| Crystal | Method | Valence band offset E_v(film) − E_v(substrate) [eV] |
|---|---|---|
| MgCl2(0001)/Ca2Si(011) junction | ML-r²SCAN+rVV10 with HSE06 band edges | -6.34 |
| KAuO2(011)/Nb2O5(100) junction | ML-r²SCAN+rVV10 with HSE06 band edges | 0.90 |